Rough figures, taken from calculations and perturbed at random

HfZrO4 (space group Pc), C on O's site next to Sc on Hf's site, an ordered alloy | approximate HSE06 (remark: the host may rearrange around C_O–Sc_Hf(+3)) | (+3/+2) thermodynamic transition level above the valence band edge: 3.4 eV
monoclinic HfO2 (space group P21/c), Si on Hf's site next to W on Hf's site | approximate HSE06 (remark: some electrons of Si_Hf–W_Hf(-3) may be the host's own) | (-3/-4) thermodynamic transition level above the valence band edge: 5.54 eV
alpha-Al2O3 (space group R-3c, #167), titanium-hydrogen pair (Ti_Al–H_i) | approximate HSE06 | Eb for Ti_Al^{+1} + H_i^{+1} ⇌ (Ti_Al-H_i)^{+2} (positive if bound): -0.06 eV
GaN, boron-fluorine pair (B_Ga–F_i) | approximate HSE06 (remark: B_Ga–F_i can rearrange into a lower defect; F_i can rearrange into a lower defect) | Eb for neutral defects (positive if bound): 1.38 eV